Estimates from a network trained on simulations for real and hypothetical materials.

The (410) surface of AlSr (Pnma, #62) was studied in ML-r2SCAN meta-GGA, where its E_vac − EF equals 2.84 eV.
The (10-12) surface of AgCuSr6 (P-31c, #163) was studied in ML-r2SCAN meta-GGA, where its E_vac − EF equals 2.62 eV.
Within ML-r2SCAN meta-GGA, the (001) surface of LaYPd3 (Cmcm) is found to have an E_vac − EF of 3.41 eV.
The (100) surface of Ce4Bi3Te (I4/mmm) was studied in ML-DFT (PBEsol), where its E_vac − EF equals 3.37 eV.
The (107) surface of ThAlSi (I41/amd) was studied in ML-r2SCAN meta-GGA, where its E_vac − EF equals 3.78 eV.
Within ML-r2SCAN meta-GGA, the (011) surface of Pd3Cu2B (Cmmm) is found to have an E_vac − EF of 4.67 eV.
Within ML-r2SCAN meta-GGA, the (401) surface of LiCaFe (C2/m) is found to have an E_vac − EF of 2.77 eV.
Within ML-r2SCAN meta-GGA, the (100) surface of SnTi (P2_13, #198) is found to have an E_vac − EF of 4.10 eV.
Within ML-r2SCAN meta-GGA, the (10-12) surface of Nb2Zr (P6/mmm, #191) is found to have an E_vac − EF of 3.63 eV.
Within ML-r2SCAN meta-GGA, the (10-10) surface of TcCo3 (P63/mmc) is found to have an E_vac − EF of 4.80 eV.
Within ML-r2SCAN meta-GGA, the (10-12) surface of CSSc2 (P6_3/mmc, #194) is found to have an E_vac − EF of 2.76 eV.
The (101) surface of Al2CaGa (Pnma, #62) was studied in ML-r2SCAN meta-GGA, where its E_vac − EF equals 3.12 eV.